Machine-learning estimates, not calculations

Formula & Space group & System & Method & Result \\
\hline
alpha-Al2O3 & R-3c, No. 167 & tantalum substituting for aluminum next to an interstitial potassium atom (Ta_Al–K_i) & ML-estimated HSE06 & binding energy (positive if they attract) (Ta_Al(-3) + K_i(+1) → Ta_Al–K_i(-2)) 2.22 eV \\
alpha-quartz SiO2 & P3221 & Cu on Si's site next to Zr on Si's site & estimated HSE06 & binding energy (positive if they attract) (Cu_Si(-2) + Zr_Si(0) → Cu_Si–Zr_Si(-2)) 0.46 eV \\